ML estimates for known or invented materials (not simulated directly):

ordered Cd0.5Zn0.5Te (I-42d), substitutional silicon on the tellurium site / ML-DFT-HSE06 (remark: further charges may be stable) / (−/0) thermodynamic transition level above the valence band edge: 0.61 eV
AlNbO4 (C2/m), Co on Al's site / ML-r²SCAN with HSE06 band edges (remark: further charges may be stable) / (−/0) thermodynamic transition level above the valence band edge: 2.90 eV
B2SeS2 (I-4), substitutional germanium on the boron site / ML-r²SCAN+rVV10 with HSE06 band edges (remark: further charges may be stable) / (−/0) thermodynamic transition level above the valence band edge: 2.12 eV
ZnCo2Se4 (Fd-3m), zinc on the cobalt site / ML-r²SCAN with HSE06 band edges (remark: further charges may be stable) / (−/0) thermodynamic transition level above the valence band edge: 0.33 eV
Al2Ge4O11 (P-1), interstitial oxygen / ML-r²SCAN+rVV10 with HSE06 band edges (remark: further charges may be stable) / (−/0) thermodynamic transition level above the valence band edge: 2.17 eV
MgGa2SiN4 (I-42m), silicon vacancy / ML-DFT-HSE06 (remark: further charges may be stable) / (−/0) thermodynamic transition level above the valence band edge: 2.63 eV
AgGaSe2 (I-42d), substitutional cobalt on the gallium site / ML-DFT-HSE06 (remark: further charges may be stable) / (−/0) thermodynamic transition level above the valence band edge: 0.11 eV
AgTaO3 (R-3c), Au on Ta's site / ML-DFT-HSE06 (remark: further charges may be stable) / (−/0) thermodynamic transition level above the valence band edge: 0.61 eV
Na6CdCl8 (Fm-3m), substitutional terbium on the cadmium site / ML-DFT-HSE06 (remark: further charges may be stable; 4f levels left out) / (−/0) thermodynamic transition level above the valence band edge: 5.00 eV
CaIn2O4 (Fd-3m), C on O's site / ML-DFT-HSE06 (remark: further charges may be stable) / (−/0) thermodynamic transition level above the valence band edge: 2.96 eV
MgGeTe2 (R-3m), substitutional lithium on the magnesium site / ML-DD-RSH-CAM (remark: further charges may be stable) / (−/0) thermodynamic transition level above the valence band edge: 0.00 eV
CaMgSbF (P4/nmm), calcium vacancy / ML-r²SCAN with HSE06 band edges (remark: further charges may be stable) / (−/0) thermodynamic transition level above the valence band edge: 0.00 eV